Estimates, from a fitted model

For each compound: ML-estimated formation enthalpy [eV/atom]; ML-estimated Debye temperature Θ_D [K]; ML-estimated average volume per atom [Å³]; ML-estimated bulk modulus K [gigapascals]
ZrP2Pb2O7: -2.4 294 14.57 57
molybdenum monocarbide: -0.19 756 10.25 351
BrCl3Zn: -0.9 146 28.8 12.2
SrSnF6: -3.3 241 17.21 23.4
GaPdPt2: -0.48 264 14.53 220
CaPt3: -0.68 257 16.85 166
Cu3Br2Cl4: -0.66 159 23.2 14.9
GaN0.91Sb0.09: -0.56 558 12.62 173
GaBrO: -1.7 230 20.9 28.9
RbYbF4: -3.9 278 16.49 49.4
Al11Ca3 [Immm]: -0.25 370 20.9 61
CoIn: -0.03 303 15.56 121
NiH6SO7: -1.2 465 8.62 41.4
Fe7Nb3 [I-43m]: -0.12 441 13.10 212
Cs3WN3 [No. 9]: -0.53 152 25.8 27.8
Na0.5K1.5S: -1.3 268 29.4 22.9
Na9Al2HgH3Se7: -1.0 207 22.8 23.7
RbBrO2F2: -1.2 184 18.51 15.0
W4O9: -2.1 447 11.43 259
Mg2Se3F16: -2.3 265 14.31 18.9
Mo6O: -0.28 355 14.54 266
NbH8Li4Br: -0.48 385 10.58 24.7
Sr2CaN2: -0.79 321 20.6 64
ScFe5: -0.12 422 13.37 131
CdHOF: -1.7 301 11.27 63
La2CdBr6I2: -1.9 145 33.1 23.0
Be3Ni2I10: -0.55 135 31.8 16.4
Al2Ni: -0.47 491 14.57 122
CaNbP2: -1.2 435 19.14 103
Yb4Ge2S3O7: -2.7 361 14.38 122
GeBi3Br13: -0.71 117 34.7 13.2
Hf3GeS8: -1.4 256 21.0 56